However they are worded, all statements below give machine-learned estimates of the named method's results, not calculations or measurements. Some random noise has been added.

For the neutral binding energy (referenced to the two isolated neutral defects, positive if pairing is favoured) of one Sb atom in place of a host O atom adjacent to the H_i defect in hexagonal La2O3, ML-predicted HSE06 yields 3.5 eV.
Checked the ML-predicted HSE06 defect-pair binding energy (all species neutral, positive for attraction) for the Zn vacancy directly beside Nb occupying one In site in crystalline InGaZnO4, with Ga and Zn ordered in rows and got 3.82 eV.
Density functional theory with ML-predicted HSE06 puts the defect binding energy (pair and separate parts all uncharged, positive means bound) for zinc-blende ZnSe with an extra Au atom between lattice sites sitting right next to As substituting for Zn at about 2.3 eV.
ML-predicted HSE06 predicts the pairing energy (isolated neutral defects minus neutral pair, positive if bound) for the nearest-neighbour pair of substitutional Sn on the W site and Mo at an interstitial site in bulk 2H-WS2 to be 2.2 eV.
Evaluating the pair binding strength (energy by which the neutral pair lies below its separate neutral constituents) for a pair of adjacent defects in GaSb (F-43m) comprising Co at an interstitial site and the Se_Sb substitutional defect with ML-predicted HSE06 gives 0.6 eV.
For a system consisting of a defect pair in LaAlO3 with a single B interstitial next to Ga occupying one La site (remark: all defects neutral), the ML-predicted HSE06 defect-defect binding energy is about 4.0 eV.
When C with a single Br atom replacing C sitting right next to one Al atom in place of a host C atom is treated with ML-predicted HSE06, the association energy (energy released on pairing, with all species neutral) is 6.5 eV.
The pairwise binding energy obtained with ML-predicted HSE06 for the nearest-neighbour configuration of the Na_i defect and Ca on the Ga sublattice in zinc-blende GaSb (remark: all defects neutral) is about 1.42 eV.
For the pair binding energy for a pair of adjacent defects in In0.5Ga0.5As, with In and Ga in alternate (001) planes (the real alloy is mostly random) comprising P substituting for Ga and the Ti_Ga substitutional defect (remark: all defects neutral), the ML-predicted HSE06 value is 0.5 eV.
The entry for the nearest-neighbour configuration of Re on the In sublattice and the Zr_i defect in In0.5Ga0.5As, with In and Ga in alternate (001) planes (the real alloy is mostly random) records the ML-predicted HSE06 neutral-state binding energy as about 1.09 eV.
Modelling a defect pair in MgO with a single O interstitial next to C occupying one O site with ML-predicted HSE06, one finds that the pairing energy (isolated neutral defects minus neutral pair, positive if bound) is 3.0 eV.
The ML-predicted HSE06 number for the pair binding strength (energy by which the neutral pair lies below its separate neutral constituents) of a vacancy on the Mo sublattice with the S_Se substitutional defect as its nearest neighbour in monolayer MoSe2 is about 0.4 eV.
